Estimates, from a fitted model

Each compound, then its ML-estimated band gap [eV]
Na4Al2Sn2Hg2S11: 2.7
Na2CaSnS4: 3.0
VMg0.05Zn1.95BiO6: 2.5
HoErSe3: 1.7
Ce0.6La2.4LuSe6: 1.0
KYbSe1.6S0.4: 2.0
K2.7Na0.3Ta2InS11: 2.2
TlCu0.99Co0.01HSeO5: 2.7
VZn2BiS6: 1.4
NaSi2Ag: 1.2
LiZn9Mg3SbSe14: 2.4
Sn2Si: 0.53
GaN0.8As0.2: 1.9
Sr2GeSe2S2: 2.6
AuKOS: 1.9
Rb2ZnSn2Te6: 1.0
Tl2In2WS6: 1.9
Tb1.8Dy0.2S3: 2.4
RbAgReS3: 1.3
Ni0.8Co0.2O: 3.5
K5TlO4: 2.2
P0.2Si0.8C: 2.8
SiC0.8Os0.2: 1.8
KCl3: 3.3
Bi4Cl3IO3.6Se0.4: 1.9
B4C0.9O0.1: 2.0
YAl2N3: 4.0
Li0.59As0.4Se2.41: 1.7
CsIn(ClO3)4: 6.3
La3WBr0.3Cl2.7O6: 3.8
Dy10Se14O: 1.9
Mg3Sb0.03As0.97N: 1.3